Estimates, from a fitted model

ML-estimated incompressibility [GPa]:
Mn0.05Ti0.95 = 110
CuZnAs2O7 = 69
AlCN = 140
Ga3S4 = 44
Ti4Ba15Te6S18 = 38
MnDyN5 = 68
Zr3Mn9Ge3B4 = 160
Sr2FeH6 = 53
Ga4Ag2Hg5Se12 = 43
cubic Sn7Ni2.85Co0.15 [Im-3m] = 100
Mo0.96O0.04 = 270
Al1.84Ga0.16Cu = 110
hexagonal Hf2BO [P6_3/mmc] = 230
Na2MgH8Se2O12 = 34
Cs3H5Pd = 12
Ru2ZnSr2O7 = 150
Te2PdAg3 = 63
Sc4Se3Sr5Te8 = 41
MnPtCo2 = 190
GaNaS2O8 = 43
VZrInC = 150
W3Sb4.78Si2.22 = 120
Sc0.95V0.05B0.85Se0.12 = 120
Ag0.94Cd0.06 = 100
Zr3Se4 = 76
Y0.2Gd0.8Rh = 100
Ho3Ga4Ni4 = 110
SrBi2Te4 = 36
Fe0.94Ni0.06 = 150
Zn0.73Mg0.27Te = 46
orthorhombic HReO4 [Pnna] = 19
Pb2RbCl5 = 19